Neural-network predictions (not first-principles results).

TbPO₄ (terbium orthophosphate) (I4₁/amd) was studied in ML-r²SCAN, where its band center of the strongest IR absorption equals 1012 cm-1.
Within ML-r²SCAN, LiTa3O8 (Cm) is found to have a band center of the strongest IR absorption of 496 cm-1.
Within ML-r²SCAN, MgNb₄O₁₁ (P6₃22) is found to have a band center of the strongest IR absorption of 210 cm-1.
Cs2Zn5Au4F24 (C2) was studied in ML-r²SCAN, where its band center of the strongest IR absorption equals 564 cm-1.
P₂S₃Sc₄ (C2/m) was studied in ML-r²SCAN, where its band center of the strongest IR absorption equals 294 cm-1.
Within ML-r2SCAN+rVV10 and r2SCAN, Ca₃GeSe₄ (P4/mmm) is found to have a band center of the strongest IR absorption of 80 cm-1.
CdS₃Sr₂ (P3̄m1) was studied in ML-r2SCAN+rVV10 and r2SCAN, where its band center of the strongest IR absorption equals 164 cm-1.
Within ML-r²SCAN, HgMg₂MoO₆ (R3̄m) is found to have a band center of the strongest IR absorption of 533 cm-1.
Within ML-r2SCAN+U and HSE06, Ca₂CoO₅Y (P2₁/c) is found to have a band center of the strongest IR absorption of 418 cm-1.
Within ML-r²SCAN, Zn5Ga2S8 (I-4m2) is found to have a band center of the strongest IR absorption of 283 cm-1.
Within ML-r2SCAN+U and HSE06, Ni3TeO6 (R3) is found to have a band center of the strongest IR absorption of 511 cm-1.
Within ML-r2SCAN+U and HSE06, F₆GaTi (C2/c) is found to have a band center of the strongest IR absorption of 524 cm-1.
Within ML-r2SCAN+rVV10 and r2SCAN, LiSe₄TmZr (P4₁22) is found to have a band center of the strongest IR absorption of 169 cm-1.
Within ML-r2SCAN+U and HSE06, AsCoNaO₄ (Pnma) is found to have a band center of the strongest IR absorption of 781 cm-1.
Within ML-r2SCAN+rVV10 and r2SCAN, AsPb (C2/m) is found to have a band center of the strongest IR absorption of 122 cm-1.
Within ML-r2SCAN+rVV10 and r2SCAN, gamma-uranyl oxide (I4₁/amd) is found to have a band center of the strongest IR absorption of 535 cm-1.